Rough figures, taken from calculations and perturbed at random

compound & space group & system & theory & remark & result \\
\hline
beta-Ga2O3 & C2/m & Be on Ga's site next to Li on Ga's site & approximate HSE06 & - & binding energy of the complex (positive = bound) for Be$_{\mathrm{Ga}}^{-1}$ + Li$_{\mathrm{Ga}}^{0}$ ⇌ (Be$_{\mathrm{Ga}}$–Li$_{\mathrm{Ga}}$)$^{-1}$ 0.52 eV \\
cubic gallium arsenide & - & As–Be defect pair (AsGa–BeGa) & approximate HSE06 & - & binding energy of the complex (positive = bound) for As$_{\mathrm{Ga}}^{+1}$ + Be$_{\mathrm{Ga}}^{-1}$ ⇌ (As$_{\mathrm{Ga}}$–Be$_{\mathrm{Ga}}$)$^{0}$ 0.22 eV \\
HfZrO4 & Pc & La on Hf's site next to interstitial H, an ordered alloy & approximate HSE06 & the host may rearrange around La_Hf–H_i(+2); the host may rearrange around La_Hf(+1) & binding energy of the complex (positive = bound) for La$_{\mathrm{Hf}}^{+1}$ + H$_{\mathrm{i}}^{+1}$ ⇌ (La$_{\mathrm{Hf}}$–H$_{\mathrm{i}}$)$^{+2}$ -0.09 eV \\
4H-silicon carbide & - & S–vacancy defect pair (SC–VC) & approximate HSE06 & S_C–v_C(+4) may not be converged & binding energy of the complex (positive = bound) for S$_{\mathrm{C}}^{+2}$ + V$_{\mathrm{C}}^{+2}$ ⇌ (S$_{\mathrm{C}}$–V$_{\mathrm{C}}$)$^{+4}$ -1.11 eV \\
α-quartz silica & P3$_2$21 & Sn–vacancy defect pair (SnSi–VSi) & approximate HSE06 & Sn_Si–v_Si(0) may not be converged; Sn_Si–v_Si can rearrange into a lower defect & binding energy of the complex (positive = bound) for Sn$_{\mathrm{Si}}^{0}$ + V$_{\mathrm{Si}}^{0}$ ⇌ (Sn$_{\mathrm{Si}}$–V$_{\mathrm{Si}}$)$^{0}$ 1.47 eV \\
wurtzite GaN & P63mc & Fe on Ga's site next to P on N's site & approximate HSE06 & - & binding energy of the complex (positive = bound) for Fermi energy at the conduction band edge -0.18 eV \\
baddeleyite-type hafnium oxide & - & Si–vacancy defect pair (SiHf–VO) & approximate HSE06 & - & binding energy of the complex (positive = bound) for neutral pair from neutral constituents 0.95 eV \\
bixbyite indium oxide & - & C–Ga defect pair (CO–GaIn) & approximate HSE06 & C_O–Ga_In(+6) may not be converged; C_O(+6) may not be converged & binding energy of the complex (positive = bound) for C$_{\mathrm{O}}^{+6}$ + Ga$_{\mathrm{In}}^{0}$ ⇌ (C$_{\mathrm{O}}$–Ga$_{\mathrm{In}}$)$^{+6}$ 1.52 eV \\
tetragonal strontium titanate & - & Nb–vacancy defect pair (NbTi–VSr) & approximate HSE06 & sensitive to the host's soft mode; the perfect host can distort, which the reference lacks & binding energy of the complex (positive = bound) for Fermi energy at the conduction band edge -0.12 eV \\
silicon-I & - & C–Sb defect pair (CSi–SbSi) & approximate HSE06 & - & binding energy of the complex (positive = bound) for C$_{\mathrm{Si}}^{0}$ + Sb$_{\mathrm{Si}}^{+1}$ ⇌ (C$_{\mathrm{Si}}$–Sb$_{\mathrm{Si}}$)$^{+1}$ -0.81 eV \\
β-silicon nitride & - & C–O defect pair (C$_{\mathrm{Si}}$–O$_{\mathrm{i}}$) & approximate HSE06 & C_Si–O_i(-4) can rearrange into a lower defect; some electrons of C_Si–O_i(-4) may be the host's own; C_Si–O_i(-4) may not be converged; C_Si–O_i can rearrange into a lower defect; the host may rearrange around O_i(-2) & binding energy of the complex (positive = bound) for C$_{\mathrm{Si}}^{-2}$ + O$_{\mathrm{i}}^{-2}$ ⇌ (C$_{\mathrm{Si}}$–O$_{\mathrm{i}}$)$^{-4}$ -0.71 eV \\
m-zirconia & - & vacancy–H defect pair (V$_{\mathrm{O}}$–H$_{\mathrm{i}}$) & approximate HSE06 & - & binding energy of the complex (positive = bound) for V$_{\mathrm{O}}^{+2}$ + H$_{\mathrm{i}}^{+1}$ ⇌ (V$_{\mathrm{O}}$–H$_{\mathrm{i}}$)$^{+3}$ -0.44 eV \\
alpha-Al2O3 & R-3c & C on O's site next to Mg on Al's site & approximate HSE06 & C_O–Mg_Al(-3) has rearranged away from the named sites & binding energy of the complex (positive = bound) for C$_{\mathrm{O}}^{-2}$ + Mg$_{\mathrm{Al}}^{-1}$ ⇌ (C$_{\mathrm{O}}$–Mg$_{\mathrm{Al}}$)$^{-3}$ -0.61 eV \\
2H-aluminum nitride & - & Be–Si defect pair (BeAl–SiAl) & approximate HSE06 & - & binding energy of the complex (positive = bound) for Be$_{\mathrm{Al}}^{0}$ + Si$_{\mathrm{Al}}^{+1}$ ⇌ (Be$_{\mathrm{Al}}$–Si$_{\mathrm{Al}}$)$^{+1}$ 0.15 eV \\
cubic yttrium oxide & - & N–N defect pair (NO–NO) & approximate HSE06 & - & binding energy of the complex (positive = bound) for N$_{\mathrm{O}}^{-1}$ + N$_{\mathrm{O}}^{-1}$ ⇌ (N$_{\mathrm{O}}$–N$_{\mathrm{O}}$)$^{-2}$ -0.47 eV \\